Estimated by a model fitted to DFT

cubic yttrium oxide, Cuᵢ-Zn_Y complex | estimated HSE (remark: shallow levels aren't counted) | (3+/2+) level's depth below the conduction band minimum: 5.48 eV
germanium, In_Ge-Al_Ge complex | ML-predicted HSE | E_bind (Al_Ge¹⁻ + In_Ge¹⁻ + 2 h⁺ → (Al_Ge–In_Ge)⁰, positive = bound): -0.12 eV
magnesium oxide, N_O-Ca_Mg complex | ML-HSE | E_bind (neutral pair from neutral constituents, positive = bound): 0.07 eV
alpha-alumina in R3̄c, #167, Nᵢ-Zn_Al complex | ML-estimated HSE | E_bind (Zn_Al⁰ + Nᵢ²⁺ → (Zn_Al–Nᵢ)²⁺, positive = bound): 1.24 eV
ferroelectric orthorhombic hafnium oxide, Mg_Hf-As_Hf complex | surrogate HSE | E_bind (Fermi energy at the conduction band edge, positive = bound): -0.51 eV
silicon carbide in P6₃mc, #186, niobium interstitial migration, 4H, q=+3 | ML-predicted r²SCAN | migration barrier: 2.62 eV
ZnSe in F-43m, Ru migration by the interstitial mechanism, zinc-blende, charge 0 | ML-predicted r²SCAN | migration barrier: 0.86 eV
tetragonal SrTiO3 in I4/mcm, Na on Sr's site next to Re on Sr's site | estimated HSE | E_bind (Na_Sr¹⁻ + Re_Sr³⁺ → (Na_Sr–Re_Sr)²⁺, positive = bound): 0.12 eV
β-silicon nitride, v_Si-v_N complex | ML-predicted HSE | E_bind (v_N⁰ + v_Si²⁻ → (v_N–v_Si)²⁻, positive = bound): 4.39 eV
monoclinic gallium oxide, Niᵢ-Hᵢ complex | surrogate HSE | E_bind (Hᵢ¹⁺ + Niᵢ⁰ → (Hᵢ–Niᵢ)¹⁺, positive = bound): 0.26 eV
lanthanum oxide in P3̄m1, #164, vacancy-assisted diffusion of substitutional tellurium on oxygen sites, hexagonal, q=0 | ML-predicted r²SCAN | migration barrier: 2.86 eV
nickel monosilicide in Pnma, #62, vacancy-assisted diffusion of substitutional indium on silicon sites, orthorhombic | ML-predicted r²SCAN | migration barrier: 2.02 eV